However they are worded, all statements below give machine-learned estimates of the named method's results, not calculations or measurements. Some random noise has been added.

For interstitial Au located at the silicon(111)/zirconium monogermanide boundary (remark: an idealized interface), the ML-predicted r2SCAN segregation energy (final minus initial energy as the dopant leaves the semiconductor interior for the best interface site) is about -2.5 eV.
In ML-predicted HSE06, the total binding energy associated with a monovacancy with one Ga and three Zn substituted in its first shell in diamond cubic Si (remark: all defects neutral) is 6.4 eV.
With the ML-predicted HSE06 functional, the trapping energy (energy released when the neutral cluster binds one more neutral interstitial) for the defect in diamond-cubic Ge (Fd-3m) made by adding an extra Li atom between lattice sites to a complex of one vacancy and three Se on adjoining lattice sites works out to about 1.9 eV.
Within the ML-predicted HSE06 approximation, the binding energy for neutral defects (energy cost of separating the pair) for a complex of Y on the Al site and Zn on the Al site in theta-aluminum(III) oxide takes the value about 1.1 eV.
With the ML-predicted HSE06 functional, the association energy (neutral pair from neutral constituents, positive means attraction) for F_Si-S_Ge in zinc blende SiGe (ordered alloy) works out to 1.94 eV.
In this work, the dopant segregation energy for an interstitial Zn atom at the Hf5Ge3 (Mn5Si3 type)/silicon(111) interface (remark: an idealized interface) at the ML-predicted r2SCAN level is -2.32 eV.
Based on ML-predicted r2SCAN, the energy of segregation (dopant at the optimal interface site minus dopant in the semiconductor) for N occupying one Ge site where trimolybdenum silicide meets germanium(111) (remark: an idealized interface) is estimated at -2.9 eV.
The E_bind (neutral defects, energy cost of separating the pair) that ML-predicted HSE06 assigns to the complex formed by an In substitutional and interstitial Ag in germanium (Ge) is 1.00 eV.
Note that the ML-predicted HSE06 cluster binding energy (isolated neutral vacancy and dopants minus the neutral cluster) for the dopant-decorated vacancy SSb3V in diamond-cubic Ge (Fd3̄m) is 6.6 eV.
What does ML-predicted r2SCAN give for the dopant segregation energy of the Al_Ge substitutional defect in the interfacial region of Hf5Si3/germanium(001) (remark: an idealized interface)? about -0.69 eV.
[ML-predicted HSE06] The pair binding energy (neutral pair from neutral constituents, isolated defects minus complex) for the Bi-Zr pair (Bi_Ge–Zrᵢ) in zinc-blende Si₀.₅Ge₀.₅ (ordered alloy) is 0.2 eV.
When a vacancy of O next to C on O's site in rutile TiO2 (P42/mnm) is treated with ML-predicted HSE06, the binding energy (positive if they attract) (between neutral defects) is 0.90 eV.
For the binding energy E_b (neutral defects, isolated defects minus complex) of the Pd_i-Ag_Si complex in diamond cubic Si, ML-predicted HSE06 yields about 1.43 eV.
